Estimated by a model fitted to DFT

According to estimated HSE06, Ba on Hf's site next to interstitial N in baddeleyite-type HfO2 (remark: shallow levels aren't counted) has a position of the +3/+1 level above the VBM of 0.85 eV.
According to estimated HSE06, the W_Zr-Y_Zr pair in monoclinic ZrO2 (remark: shallow levels aren't counted) has a 0/-1 level relative to the VBM of 3.74 eV.
According to ML-estimated HSE06, the Mn-on-Al substitution immediately neighbouring substitutional Mg on the Al site in wurtzite AlN (P63mc) (remark: shallow levels aren't counted) has a (+1/0) level measured from the valence band maximum of 1.14 eV.
At the ML-estimated HSE06 level, a complex of arsenic in place of one oxygen atom and magnesium replacing a hafnium atom in HfZrO4 (Pc) (an ordered alloy) (remark: shallow levels aren't counted) shows a (+5/+3) level measured from the valence band maximum of 1.27 eV.
At the estimated HSE06 level, Be on W's site next to a vacancy of W in bulk 2H-WSe2 (remark: shallow levels aren't counted) shows a (-1/-2) level measured from the valence band maximum of 0.75 eV.
According to surrogate HSE06, a complex of an extra Fe atom between lattice sites and substitutional Hf on the Si site at nearest-neighbour separation in low quartz (SiO2) (remark: shallow levels aren't counted) has a thermodynamic charge transition level (+2/+1) from the valence band of 1.52 eV.
According to ML-predicted HSE06, the As_S substitutional defect in the first coordination shell of C at a site normally held by S in bulk 2H-MoS2 (remark: shallow levels aren't counted) has a position of the -1/-2 level above the VBM of 1.3 eV.
According to ML-estimated HSE06, substitutional Bi on the Si site and an interstitial Fe atom side by side in diamond cubic Si (Fd-3m) (remark: shallow levels aren't counted) has a thermodynamic +1/0 level above the valence band of 1.05 eV.
According to ML-estimated HSE06, a single Si atom replacing C next to a single Cl interstitial in 4H-SiC (remark: shallow levels aren't counted) has a transition level for +3/+2 relative to the VBM of 0.35 eV.
According to ML-HSE06, a nearest-neighbor pair of Na replacing a Si atom and Fe in place of one Si atom in beta-Si3N4 (remark: shallow levels aren't counted) has a position of the -2/-3 level above the VBM of 2.6 eV.
According to estimated HSE06, In on the B site next to a H atom at an interstitial site in cubic BAs (F-43m) (remark: shallow levels aren't counted) has a (0/-1) level measured from the valence band maximum of 0.95 eV.
At the estimated HSE06 level, a nearest-neighbor pair of a copper interstitial and lanthanum on the aluminum site in alpha-Al2O3 (R-3c) (remark: shallow levels aren't counted) shows an energy of the +2/+1 transition above the valence band top of 2.81 eV.